The following values are all machine-learning estimates of the named functional's results, rather than calculations or measurements. Some random noise has been added.

System: a vacancy whose nearest neighbours include three Te and one Sn in diamond cubic silicon (#227); functional: ML-predicted HSE; total binding energy (fully separated minus clustered, neutral charge states throughout): 8.7 eV.
For the yttrium–chlorine complex (Y_{C}–Cl_{C}) in cubic diamond (carbon), ML-predicted HSE gives the association energy (positive if bound) for neutral defects as 6.6 eV.
According to ML-predicted r²SCAN+rVV10, the relaxed separation work for the Ni(001)-on-ZrO₂(1̄11) (baddeleyite structure) interface carrying a sheet density of 6.8e14 H atoms per cm² (remark: this method failed a lab check: a work of adhesion's change between two substrates) equals 1.00 J/m2.
Result for a pair made of Cr in an interstitial position and vanadium in an interstitial position in zincblende SiGe (modeled as an ordered alloy), ML-predicted HSE level, E_bind (positive = bound) for neutral pair from neutral constituents: 1.0 eV.
The ML-predicted HSE result for the pairing energy for neutral pair from neutral constituents (positive = bound) of sulfur replacing phosphorus paired with an interstitial chlorine atom (S_P–Cl_i) in ZB InP is about 1.1 eV.
Method: ML-predicted r²SCAN; property: interfacial segregation energy (energy at the preferred interface site, taking the semiconductor interior as zero); structure: the NiAl (CsCl type)/Si(110) interface with a single B interstitial (remark: an idealized interface); value: -2.60 eV.
Note on one Ag atom in an interstitial position at the interface between MgPd and Si(111) (remark: an idealized interface): interface segregation energy with ML-predicted r²SCAN is -1.9 eV.
ML-predicted HSE predicts the E_bind (> 0 is attractive) for neutral pair from neutral constituents for interstitial H next to interstitial Nb in wurtzite GaN (P63mc) to be 2.3 eV.
What does ML-predicted r²SCAN give for the relaxed work of separation (impurity left on the energetically preferred surface) of the Ag(001)/Ta-ended Ta₂AlC(0001) (211 MAX type) interface after the addition of H at a dose of 1.3e15 cm^-2 (remark: not checked against measurements)? 1.2 J/m2.
Q: What is the ML-predicted r²SCAN+rVV10 relaxed work of adhesion for K(110) deposited over 8.5 Zr atoms per square nanometre on TiSi(001) (FeB type) (remark: this method has passed no lab check, and failed one on pairs that react)? A: about 0.68 J/m2.
For the cluster binding energy (isolated neutral vacancy and dopants minus the neutral cluster) of a vacancy decorated with three S and one P on adjacent substitutional sites in diamond cubic Si (Fd-3m), ML-predicted HSE yields about 9.9 eV.
Note that the ML-predicted r²SCAN+rVV10 work of separation (relaxed, with the impurity staying on whichever surface gives the lower energy) for the Cu(111)/HfO₂(111) (baddeleyite structure) interface after the addition of 0.67 ML of B (remark: this method failed a lab check: a work of adhesion's change between two substrates) is 1.3 J/m2.
Note on the F interstitial at the interface that SiGe(001) forms with Ti₂AlC (remark: an idealized interface): segregation energy per atom (most stable interface position minus a position inside the semiconductor) with ML-predicted r²SCAN is -1.66 eV.
Result for the Na(Ge)–O(Ge) complex in germanium (Ge), ML-predicted HSE level, binding energy (neutral defects, > 0 is attractive): 3.0 eV.
For the Mg_Ge substitutional defect located at the Ge(111)/BaSi (relaxed from COD 2311051) boundary (remark: an idealized interface), ML-predicted r²SCAN gives the segregation energy per dopant atom as -1.2 eV.
What does ML-predicted r²SCAN give for the work of separation (relaxed, with the impurity staying on whichever surface gives the lower energy) of Ag(001) deposited over an amount of Ti equivalent to 1.17 ML on CdF₂(111) (fluorite type) (remark: not checked against measurements)? about 1.6 J/m2.
Note on one S atom in place of a host Si atom located at the SiGe(110)/K boundary (remark: an idealized interface): dopant segregation energy with ML-predicted r²SCAN is -3.09 eV.
We consider Rh(111) deposited over Zr impurities at 5.4e14 cm⁻² on WO₃(010) (monoclinic tungsten trioxide type) (remark: this method failed a lab check: a work of adhesion's change between two substrates), for which the ML-predicted r²SCAN+rVV10 impurity-modified work of separation is 2.91 J/m2.
